Estimated by a model fitted to DFT

formula; method; remark; work of separation [J/m²]
rhombohedral NaErS₂ (101̄4) covered by hexagonal PbI₂ (0001) [4H polytype]; ML-estimated r2SCAN+rVV10; -; 0.23
cubic SrZrO₃ (110) covered by face-centered cubic Pb (100); ML-estimated r2SCAN+rVV10; this method failed a lab check: work of separation; 0.51